Crystal & Space group & System & Functional & Result \\
\hline
Cl6Fr2Mn & Fm-3m, #225 & (111) face & ML-r²SCAN+rVV10 & surface formation energy 0.17 J/m2 \\
CTeZr3 & Pnma, #62 & - & ML-r²SCAN+rVV10 & B_0 133 GPa \\